Learned estimates of DFT results:

We ran ML-DFT (r2SCAN) on Zn₃Ge₈ [Pm-3m] and found that its absorption of a small sphere in water (700 to 1350 nm) is 3.8 μm²/μm³.
When InSi₂AgPd₄ [P-4m2] is calculated with ML-DFT (r2SCAN), the absorption of a small sphere in water (700 to 1350 nm) is 5.8 μm²/μm³.
We ran ML-DFT (r2SCAN) on BaAu3Si2 [C2/m] and found that its absorption of a small sphere in water (700 to 1350 nm) is 5.9 μm²/μm³.
When Sr₂OsZnN [P4/mmm] is calculated with ML-DFT (r2SCAN), the absorption of a small sphere in water (700 to 1350 nm) is 6.5 μm²/μm³.
We ran ML-DFT (r2SCAN) on Sc₂Al₁₂ZnSi₆Ru₃ [P4/mmm] and found that its absorption of a small sphere in water (700 to 1350 nm) is 3.4 μm²/μm³.
We ran ML-DFT (r2SCAN) on Hf₂SbPd₂Pt₂Se [Pmma] and found that its absorption of a small sphere in water (700 to 1350 nm) is 5.0 μm²/μm³.
When Sc₄Co₃ [R-3m] is calculated with ML-DFT (r2SCAN), the absorption of a small sphere in water (700 to 1350 nm) is 4.6 μm²/μm³.
When ThRhPt₄ [Im-3] is calculated with ML-DFT (r2SCAN), the absorption of a small sphere in water (700 to 1350 nm) is 3.9 μm²/μm³.
We ran ML-DFT (r2SCAN) on YSi₃N₄ [Pm-3m] and found that its absorption of a small sphere in water (700 to 1350 nm) is 11 μm²/μm³.
We ran ML-DFT (r2SCAN) on Ca₂Ni₃BeAs₄ [P-4m2] and found that its absorption of a small sphere in water (700 to 1350 nm) is 10 μm²/μm³.
We ran ML-DFT (r2SCAN) on CaPd₃Sn [P4/nmm] and found that its absorption of a small sphere in water (700 to 1350 nm) is 5.3 μm²/μm³.
When AlPtCAu [I-4m2] is calculated with ML-DFT (r2SCAN), the absorption of a small sphere in water (700 to 1350 nm) is 6.0 μm²/μm³.
We ran ML-DFT (r2SCAN) on Nb₆RhIr [Pm-3] and found that its absorption of a small sphere in water (700 to 1350 nm) is 2.7 μm²/μm³.
When MgZrAuAg [Cmme] is calculated with ML-DFT (r2SCAN), the absorption of a small sphere in water (700 to 1350 nm) is 5.9 μm²/μm³.
We ran ML-DFT (r2SCAN) on Cu₆Zn₂C [C2/m] and found that its absorption of a small sphere in water (700 to 1350 nm) is 3.6 μm²/μm³.
We ran ML-DFT (r2SCAN) on PrCo₂Sb₂ [Amm2] and found that its absorption of a small sphere in water (700 to 1350 nm) is 5.9 μm²/μm³.